These calculated values have been blurred a little, so none is exact

approximate HSE06 gives a nearest-neighbor pair of phosphorus in place of one silicon atom and a carbon atom occupying an oxygen site in α-quartz SiO2 (P3221) (remark: the host may rearrange around C_O–P_Si(+3); C_O–P_Si(+3) may not be converged) a defect-pair binding energy for C_O(+2) + P_Si(+1) → C_O–P_Si(+3) of -1.18 eV.
approximate HSE06 predicts that the Al_Ga-Cd_Ga complex in wurtzite GaN has a binding energy with pair and constituents neutral of 0.1 eV.
approximate HSE06 predicts that the P-on-Si substitution paired with substitutional In on the Si site at nearest-neighbour distance in diamond cubic Si has a binding energy (Fermi level at mid-gap) of 1.09 eV.
approximate HSE06 predicts that the Sc_Hf-Ti_Hf pair in Hf0.5Zr0.5O2 in hafnia's polar orthorhombic form, with Hf and Zr in alternate (001) planes has a binding energy (positive if they attract) (Sc_Hf(0) + Ti_Hf(0) → Sc_Hf–Ti_Hf(0)) of 0.43 eV.
approximate HSE06 predicts that a Be_Ga substitution next to the antimony vacancy in zinc-blende GaSb (remark: the host may rearrange around Be_Ga–v_Sb(-2); v_Sb(-1) can rearrange into a lower defect; v_Sb can rearrange into a lower defect) has an equilibrium binding energy at the conduction band's bottom of 0.37 eV.
approximate HSE06 predicts that a complex of boron at a silicon site and a missing oxygen atom in sinoite (Si2N2O) has an energy lowering upon pairing, B_Si(-1) + v_O(0) → B_Si–v_O(-1) of -0.06 eV.
approximate HSE06 predicts that the nearest-neighbour configuration of La occupying one Zr site and N substituting for O in zircon-type ZrSiO4 (remark: La_Zr–N_O(+5) may not be converged; the host may rearrange around La_Zr–N_O(+5); N_O(+5) can rearrange into a lower defect; N_O(+5) may not be converged; the host may rearrange around N_O(+5)) has a binding energy when E_F lies at the valence band's top of 1.03 eV.
approximate HSE06 gives Ca at a Zr site next to Hf in place of one Zr atom in monoclinic ZrO2 (remark: the host may rearrange around Ca_Zr–Hf_Zr(0); the host may rearrange around Ca_Zr(0)) a binding energy when E_F lies at the host's own trapped hole's level of -0.03 eV.
approximate HSE06 predicts that the Ga_Si substitutional defect and As occupying one Si site on neighbouring sites in zinc-blende SiGe (F-43m) (an ordered alloy) (remark: As_Si–Ga_Si(0) can rearrange into a lower defect) has a neutral binding energy of 1.13 eV.
approximate HSE06 gives a Si_Al substitution beside substitutional Si on the Al sublattice in wurtzite AlN a binding energy (positive if they attract) (Fermi level at the valence band's top) of -0.74 eV.
approximate HSE06 predicts that P occupying one Si site in the first coordination shell of B substituting for C in 3C-SiC (F-43m) has a E_B (neutral) of 3.17 eV.
approximate HSE06 gives Zr at a Hf site next to an O interstitial in HfO2 (Pca21) a binding energy (attraction positive) for Zr_Hf(0) + O_i(0) → Zr_Hf–O_i(0) of 0.04 eV.